Estimated by a model fitted to DFT

Crystal  Method  Ideal work of separation (W_sep) [J/m^2]
P6/mmm SrAg5(11-21) covered by I4/mcm Ta5Si3(110)  ML-estimated r²SCAN+rVV10  2.55
Im-3m Na(100) on P63/mmc Tl(0001)  ML-estimated r²SCAN+rVV10  0.73
C2/c ZnSiO3(110) covered by Pna21 BeSiN2(010)  ML-estimated r²SCAN+rVV10  1.56
P4mm BaTiO3(110) covered by Cmc21 Y3GaO6(110)  ML-estimated r²SCAN+rVV10  1.47